Cd0.0625Mg0.9375Se/Hg0.5Zn0.5S0.9375Se0.0625 interface, strained to Hg0.25Cd0.75S (001) by ML-HSE06 + spin-orbit coupling (remark: this method failed a lab check) → conduction-band offset (Hg0.5Zn0.5S0.9375Se0.0625 minus Cd0.0625Mg0.9375Se) -1.3 eV
GaAs0.875Sb0.125/Sn interface, strained to GaAs (110) by ML-HSE06 + spin-orbit coupling (remark: this method failed a lab check) → conduction-band offset (Sn minus GaAs0.875Sb0.125) -0.2 eV
Ge0.9375Sn0.0625/Si0.9375Ge0.0625 interface, strained to Si0.25Ge0.75 (001) by ML-HSE06 + spin-orbit coupling (remark: this method failed a lab check) → conduction-band offset (Si0.9375Ge0.0625 minus Ge0.9375Sn0.0625) -0.6 eV
InAs0.875Sb0.125/In0.25Al0.75As interface, strained to InP (001) by ML-HSE06 + spin-orbit coupling (remark: this method failed a lab check) → conduction-band offset (In0.25Al0.75As minus InAs0.875Sb0.125) 1.0 eV